Estimates from a network trained on simulations for possibly hypothetical materials (not simulated directly).

* TaPd2O5 in I4/mmm: ML-r²SCAN hydrostatic bulk modulus 179 GPa
* SrTeS3 in P21/m: ML-r2SCAN+rVV10 hydrostatic bulk modulus 35 GPa
* Mg<sub>9</sub>Si<sub>8</sub>Ni<sub>2</sub>Pt<sub>5</sub> in Fd-3m: ML-r²SCAN hydrostatic bulk modulus 120 GPa
* MnIn4SnS8 in R3m: ML-r²SCAN hydrostatic bulk modulus 67 GPa
* Y3SPd in Pm-3m: ML-r²SCAN hydrostatic bulk modulus 74 GPa
* ordered Hf<sub>0.5</sub>Ti<sub>0.5</sub>S<sub>2</sub> in P-3m1: ML-r2SCAN+rVV10 hydrostatic bulk modulus 28 GPa
* Sr2Yb(BO3)2I in P-1: ML-r²SCAN hydrostatic bulk modulus 55 GPa
* LaNi4Ag8 in I4/mmm: ML-r²SCAN hydrostatic bulk modulus 113 GPa
* LaCa<sub>2</sub>Cs<sub>2</sub> in Cmc2<sub>1</sub>: ML-r²SCAN hydrostatic bulk modulus 9 GPa
* BiV<sub>2</sub>Ni<sub>2</sub> in I4/mmm: ML-r²SCAN hydrostatic bulk modulus 100 GPa
* Ca<sub>4</sub>IrPd<sub>2</sub>Zn in R-3m: ML-r²SCAN hydrostatic bulk modulus 57 GPa
* Bi<sub>2</sub>CaF<sub>8</sub> in Pmn2<sub>1</sub>: ML-r2SCAN+U hydrostatic bulk modulus 61 GPa
* thio-LISICON Li<sub>4</sub>GeS<sub>4</sub>: ML-r²SCAN hydrostatic bulk modulus 35 GPa
* Co<sub>4</sub>RhAl<sub>5</sub> in P4/mmm: ML-r²SCAN hydrostatic bulk modulus 188 GPa
* K<sub>3</sub>Y<sub>2</sub>ScS<sub>6</sub> in C2: ML-r2SCAN+rVV10 hydrostatic bulk modulus 49 GPa
* RhPd<sub>4</sub>Cu<sub>3</sub> in P4/mmm: ML-r²SCAN hydrostatic bulk modulus 182 GPa
* FeMnTe<sub>3</sub> in R-3: ML-r²SCAN hydrostatic bulk modulus 48 GPa
* Ag<sub>7</sub>ZnF<sub>12</sub> in R-3: ML-r²SCAN hydrostatic bulk modulus 44 GPa
* C14H22Pd8P2Se2 in P-1: ML-r2SCAN+rVV10 hydrostatic bulk modulus 25 GPa
* CaLaPd in I4mm: ML-r²SCAN hydrostatic bulk modulus 35 GPa
* SrAg<sub>2</sub>Al<sub>2</sub> in Pm-3m: ML-r²SCAN hydrostatic bulk modulus 61 GPa
* Al<sub>3</sub>Rh in Pm-3n: ML-r²SCAN hydrostatic bulk modulus 136 GPa
* Sr<sub>2</sub>Y<sub>2</sub>In<sub>4</sub>IrPd<sub>3</sub>Ru in Amm2: ML-r²SCAN hydrostatic bulk modulus 80 GPa
* C<sub>5</sub>H<sub>6</sub>O<sub>6</sub>Mo in P2<sub>1</sub>/c: ML-r2SCAN+rVV10 hydrostatic bulk modulus 16 GPa